## (HfO2)0.907(Al2O3)0.049(Ta2O5)0.044 glass
ML-r²SCAN with HSE06's shift results
remark: a learned potential made the glass; this method failed a lab check
estimated Tauc gap: 5.18 eV

## Ge19Sb45Se36 glass
ML-r²SCAN with HSE06's shift results
remark: a learned potential made the glass; this method failed a lab check
estimated Tauc gap: 0.47 eV

## In5Te79S16 glass
ML-r²SCAN with HSE06's shift results
remark: a learned potential made the glass; this method failed a lab check
estimated Tauc gap: 0.56 eV

## Si0.73Mg0.27O0.342N0.925 glass
ML-r²SCAN with HSE06's shift results
remark: a learned potential made the glass; this method failed a lab check
estimated Tauc gap: 4.75 eV